These calculated values have been blurred a little, so none is exact

| crystal | case | functional | +1/0 thermodynamic level (from VBM) [eV] |
|---|---|---|---|
| silicon | C at a site normally held by Si and P at a site normally held by Si on neighbouring sites | approximate HSE06 | -0.04 |